Rough figures, taken from calculations and perturbed at random

HfZrO4 (space group Pc), first-neighbour pair formed by one Si atom in place of a host Hf atom and a single W atom replacing Hf, an ordered alloy by approximate HSE06 (remark: some electrons of Si_Hf–W_Hf(-3) may be the host's own; some electrons of Si_Hf(-2) may be the host's own) → fixed-charge binding energy (q = -3) -0.09 eV
monoclinic HfO2 (space group P21/c), Ca on the Hf site beside C on the O site by approximate HSE06 → complex binding energy for total charge +2 2.36 eV